Rough figures, taken from calculations and perturbed at random.

The predicted migration barrier (in all three dimensions) for migration of the Mg interstitial in fluorite-type calcium fluoride (charge state +2), using approximate r2SCAN, is 1.91 eV.
[approximate r2SCAN] The migration barrier (along [0 1 0]) for migration of the Mg interstitial in ordered crystalline IGZO (charge state +2) is 0.54 eV.
Within approximate r2SCAN, the migration barrier (within the (0 0 1) plane) for migration of the Ti interstitial in rhombohedral yttrium oxyfluoride (charge state +2, unpaired electrons: 2) (remark: 1 of the search's elastic bands or relaxations gave no result, which could hide a lower path; r2SCAN's barrier changed by +0.44 eV from the smaller supercell to the larger, so it may not be converged in the cell's size; In r2SCAN the search met a form with two or more host atoms on other elements' sites, 3.8 eV under the path's top) comes to about 4.3 eV.
Our approximate HSE06 estimate of the migration barrier (within the (1 0 0) plane) for migration of the Pd interstitial in monoclinic zirconium dioxide (charge state +2) is about 3.7 eV.
For migration of the Mn interstitial in wurtzite aluminum nitride (charge state +2, unpaired electrons: 5), the approximate HSE06 migration barrier (within the (0 0 1) plane) is 1.04 eV.
Approximate r2SCAN puts the migration barrier (in all three dimensions) for Li migration by the interstitial mechanism in Si (Fd-3m, diamond-cubic, charge +1) at about 0.42 eV.
According to approximate HSE06, the migration barrier (along [0 1 0]) for migration of the Mn interstitial in θ-aluminum oxide (charge state +2, unpaired electrons: 5) equals about 0.59 eV.
With the approximate r2SCAN functional, the migration barrier (along [0 1 0]) for migration of the Ni interstitial in orthorhombic yttrium trifluoride (charge state 0) works out to 0.77 eV.
If you need the migration barrier (within the (0 0 1) plane) for migration of the In interstitial in tetragonal stannous oxide (charge state +1), approximate r2SCAN gives about 0.1 eV.
The approximate r2SCAN number for the migration barrier (within the (0 0 1) plane) of the S–vacancy pair moving on the O sublattice in hexagonal lanthana (charge state +2) is about 1.64 eV.
